According to ML-r2SCAN, Pb2HfSnO6 in P21/c has a high-frequency dielectric constant ε∞ (r2SCAN) of 5.61.